# Predictions of a model fitted to DFT for possibly hypothetical materials

the interface of In<sub>0.0625</sub>Al<sub>0.0625</sub>Ga<sub>0.875</sub>As<sub>0.9375</sub>Sb<sub>0.0625</sub> with AlAs, coherently strained to (001)-oriented AlAs<sub>0.8125</sub>Sb<sub>0.1875</sub> was studied in ML-HSE06 + spin-orbit coupling (remark: this method failed a lab check), where its barrier height for holes going from In<sub>0.0625</sub>Al<sub>0.0625</sub>Ga<sub>0.875</sub>As<sub>0.9375</sub>Sb<sub>0.0625</sub> to AlAs equals 0.6 eV.
Within an ML model of a dielectric-dependent hybrid + spin-orbit coupling, the interface of K<sub>0.5</sub>Na<sub>0.5</sub>Ta<sub>0.5</sub>Sb<sub>0.5</sub>O<sub>3</sub> with PbHfO<sub>3</sub>, coherently strained to (001)-oriented KTa<sub>0.25</sub>Nb<sub>0.75</sub>O<sub>3</sub> (remark: this method failed a lab check) is found to have a barrier height for holes going from K<sub>0.5</sub>Na<sub>0.5</sub>Ta<sub>0.5</sub>Sb<sub>0.5</sub>O<sub>3</sub> to PbHfO<sub>3</sub> of -1.2 eV.
Within ML-r2SCAN+rVV10, the Ga_Te + Te_Ga antisite pair in Ga<sub>2</sub>Te<sub>5</sub> (space group I4/m) (charge: 0) is found to have a formation energy of a pair of neighbouring anti-site defects of 2.6 eV.
Within ML-PBEsol + spin-orbit coupling, CuPd<sub>3</sub> (space group P4/n) is found to have a bulk resistivity at room temperature of 11 micro-ohm cm.
Within ML-r2SCAN+U, with HSE06's ε∞, Ni<sub>3</sub>Pt<sub>3</sub>Rh<sub>4</sub>Ir<sub>2</sub>O<sub>18</sub> (space group P3) is found to have a low-frequency dielectric constant of 12.
K<sub>3</sub>Li<sub>3</sub>Fe<sub>2</sub>F<sub>12</sub> (space group Ia-3d) was studied in ML-r2SCAN+U (remark: without LO-TO splitting), where its highest Γ-point phonon frequency equals 605 cm⁻¹.
Within ML-DFT (r2SCAN), Mg<sub>2</sub>Ta<sub>2</sub>O<sub>7</sub> (space group Fd-3m) is found to have a clamped-ion permittivity ε<sub>∞</sub> computed with the r2SCAN functional of 4.5.
Within ML-r2SCAN+rVV10, amorphous silicon titanium oxynitride (Ti/(Si+Ti) = 0.48, N/(N+O) = 0.7) (remark: a learned potential made the glass) is found to have a material density of 3.5 g cm⁻³.
Within ML-DFT (r2SCAN), Li2ScInO4 (space group P21/c) is found to have a hole mass of 2.2 m0.
Within ML-r2SCAN+D3, amorphous gallium-arsenic-selenium (30 at.% Ga, 15 at.% As and 55 at.% Se) (remark: a learned potential made the glass) is found to have an energy of formation per atom of -0.4 eV atom⁻¹.
Ag<sub>3</sub>SbS<sub>3</sub> (space group R-3) was studied in ML-HSE06 with spin-orbit coupling where it matters, averaged at 300 K, over all directions, where its HSE06 mean hole effective mass m<sub>h</sub>* equals 0.8 m0.
Ca<sub>2</sub>BaZn<sub>3</sub> (space group P4/mmm) was studied in ML-DFT (r2SCAN), where its K<sub>0</sub> equals 31 GPa.
Within ML-r2SCAN+rVV10, Sn(100) on IrO2(100) (rutile structure) (remark: this method failed a lab check) is found to have an interfacial work of separation of 2.4 J/m².
Within ML-r2SCAN+rVV10, Ba<sub>3</sub>Rh<sub>3</sub>Ge<sub>20</sub> (space group Pm-3n) is found to have a G of 33 GPa.
an a-Be<sub>0.7</sub>Ti<sub>0.3</sub>O<sub>1.3</sub>/Si stack was studied in ML-r2SCAN with hybrid band edges (remark: a learned potential made the glass; this method failed a lab check), where its conduction band offset (Be<sub>0.7</sub>Ti<sub>0.3</sub>O<sub>1.3</sub> relative to Si) equals 0.8 eV.
Mg<sub>2</sub>VIrO<sub>6</sub> (space group C2) was studied in ML-hybrid DFT (HSE06), where its ε<sub>inf</sub> equals 5.9.
Ca3Ni2Ge7 (space group Cmmm) was studied in ML-DFT (r2SCAN), where its heat of formation equals -0.4 eV atom⁻¹.
Within ML-DFT (r2SCAN), the (-112) surface of Sr<sub>2</sub>InReN<sub>4</sub> (space group P-1) is found to have a surface energy of 0.6 J/m².
Within ML-DFT (r2SCAN), Pd<sub>4</sub>B (space group P-3m1) is found to have a heat of formation of -0.2 eV atom⁻¹.
Ta<sub>6</sub>Mo<sub>5</sub>Pt (space group Immm) was studied in ML-DFT (r2SCAN), where its unscreened plasma frequency equals 4.6 eV.
a-Te<sub>19.7</sub>Zr<sub>13.7</sub>O<sub>66.7</sub> was studied in ML-r2SCAN+rVV10 (remark: a learned potential made the glass), where its E equals 60 GPa.
Within ML-r2SCAN with HSE06's shift, amorphous Te44P35Sn21 oxide (remark: a learned potential made the glass; this method failed a lab check) is found to have a predicted Tauc gap energy E<sub>T</sub> of 3.8 eV.
Within ML-DFT (r2SCAN), ScTaPt2Sn2 (space group Pmn21) is found to have an electron band mass of 0.8 m0.
The point defect V<sub>Fe</sub> in orthorhombic HoFeO<sub>3</sub> (in the growth that favours it most) was studied in ML-r2SCAN with HSE06 band edges (remark: further charges may be stable), where its defect formation energy with E<sub>F</sub> halfway between the VBM and CBM equals 2.0 eV.